{"formula": "SnNa2K3P3", "sg": "P-43m, cubic", "xc": "ML-r2SCAN+rVV10", "conduction-band effective mass [m₀]": 0.27}
{"formula": "InxAl1−xAs (x = 0.9375)/In0.25Al0.75P0.4375Sb0.5625 heterojunction on a (110) InAs substrate", "xc": "ML-HSE06 + SOC", "remark": "this method failed a lab check", "valence band offset E_v(In0.9375Al0.0625As) − E_v(In0.25Al0.75P0.4375Sb0.5625) [eV]": -0.1}
{"formula": "In0.375Ga0.625P0.5Sb0.5/In0.0625Al0.4375Ga0.5Sb heterojunction on a (110) In0.25Al0.75Sb substrate", "xc": "ML-HSE06 + SOC", "remark": "this method failed a lab check", "conduction band offset E_c(In0.0625Al0.4375Ga0.5Sb) − E_c(In0.375Ga0.625P0.5Sb0.5) [eV]": 0.9}
{"formula": "wurtz-stannite CdAg2SiS4", "case": "Sb_Si defect", "xc": "ML-r2SCAN with HSE06 band edges", "remark": "further charges may be stable", "(0/-1) charge transition level above the VBM [eV]": 1.5}
{"formula": "Ca4PI5", "sg": "C2/m, monoclinic", "xc": "ML-DFT-r2SCAN", "heat of formation [eV atom⁻¹]": -1.8}
{"formula": "MoO3 (100) (molybdite type) with a Re (0001) overlayer", "xc": "ML-r2SCAN+rVV10 with HSE06 band edges", "electron Schottky barrier [eV]": 0.4}
{"formula": "Li9Sr2Na3Cl16", "sg": "C2, monoclinic", "xc": "ML-DFT-r2SCAN", "remark": "without LO-TO splitting", "ω_max(Γ) [cm⁻¹]": 366}
{"formula": "Mn2BaO4", "sg": "Pbcn, orthorhombic", "xc": "ML-r2SCAN+U", "hole mass [m₀]": 6}